Predictions of a model fitted to DFT.

Task: estimate the ML-r²SCAN result for Hf<sub>4</sub>Co<sub>3</sub> (space group P-42m).
Answer: plasma frequency 2.2 eV

Q: What does ML-r2SCAN+U give for GdNi<sub>2</sub>O<sub>4</sub> (space group Fd-3m)?
A: The plasma frequency is 1.6 eV.

Task: estimate the ML-r²SCAN result for YMn2Ge3 (space group No. 164).
Answer: plasma frequency 2.8 eV

Q: What does ML-r2SCAN, from the Fermi surface give for HfOs<sub>2</sub> Laves phase?
A: The mean plasma frequency is 3.0 eV.

Task: estimate the ML-r2SCAN, from the Fermi surface result for Mn<sub>9</sub>V<sub>2</sub>Si<sub>3</sub>S<sub>10</sub> (space group Immm).
Answer: mean plasma frequency 1.1 eV

Task: estimate the ML-r²SCAN result for La<sub>8</sub>Ru<sub>3</sub>Co (space group Cm).
Answer: plasma frequency 1.9 eV

Q: What does ML-r²SCAN give for Hf<sub>4</sub>CoCu<sub>3</sub> (space group Pmm2)?
A: The plasma frequency is 2.7 eV.

Task: estimate the ML-r²SCAN result for Cr<sub>3</sub>Al<sub>2</sub>Ge<sub>4</sub> (space group Fdd2).
Answer: plasma frequency 2.2 eV